Surrogate-model predictions for real and hypothetical materials.

Within ML-r2SCAN+rVV10, an Ir(111)/TiAl-terminated Ti₃AlC(001) stack (remark: this method failed a lab check) is found to have a separation work of 4.90 J/m2. Ag₂ZnSnS₄(103) deposited on MgSiN₂(100) was studied in ML-r2SCAN+rVV10 (remark: this method failed a lab check), where its ideal work of separation (W_sep) equals 1.38 J/m2. Within ML-r2SCAN+rVV10, BaLa2Te4 [Cmcm] (at 300 K) is found to have an isotope-pure lattice thermal conductivity (LTC) of 1.08 W m⁻¹ K⁻¹. Within ML-r2SCAN+rVV10, non-crystalline 31.9Bi₂O₃-51.9ZrO₂-10.4Al₂O₃-5.9La₂O₃ (mol%) (remark: a learned potential made the glass) is found to have a ΔE_form of -2.65 eV atom⁻¹. Within ML-r2SCAN, NaAu₃Te₂ [R-3m, #166] is found to have a hole eff. mass of 0.53 m₀. non-crystalline 65Al₂O₃-35Ga₂O₃ (mol%) was studied in ML-r2SCAN (remark: a learned potential made the glass), where its static relative permittivity equals 9.6. Within ML-r2SCAN+rVV10, amorphous Zr41As37B22 oxide (remark: a learned potential made the glass) is found to have a mass density of 4.25 g/cm³. ScClAl₂ [Cmcm, #63] was studied in ML-r2SCAN, where its modulus of rigidity (G) equals 27.9 GPa. Within ML-HSE06, AlCu9As3O18 [P4] is found to have a predicted bandgap of 2.99 eV. ZnSnP₂ [I-42d, #122] was studied in ML-r2SCAN (remark: without LO-TO splitting), where its maximum zone-center phonon frequency (no LO-TO splitting) equals 359 cm-1. Within ML-r2SCAN, a neutral missing sulfur atom (v_S) in Au₂SrSiTe₂S₂ [C2, #5] (S-rich conditions) is found to have a defect formation enthalpy ΔHf of 2.09 eV. AsSe [P-1, #2] (at 300 kelvin) was studied in ML-r2SCAN+rVV10, where its isotope-pure lattice thermal conductivity (LTC) equals 1.02 W m⁻¹ K⁻¹. A missing silicon atom (v_Si) in GaSiTe₃ [P-31m, #162] (growth conditions most conducive to defect formation) was studied in ML-r2SCAN+rVV10 with HSE06 band edges (remark: further charges may be stable), where its defect formation energy at mid-gap equals 1.05 eV. Y₉Be₂SiBi₃O₂₂ [Cmmm, #65] was studied in ML-r2SCAN, where its predicted bandgap equals 2.59 eV. CaTiO₃(001) deposited on SrTiO₃(110) was studied in ML-r2SCAN+rVV10 (remark: this method failed a lab check), where its ideal work of separation (W_sep) equals 2.90 J/m2. The (110) surface plane of CaCd₃ [Pm-3m, #221] was studied in ML-r2SCAN, where its vacuum work function equals 3.53 eV.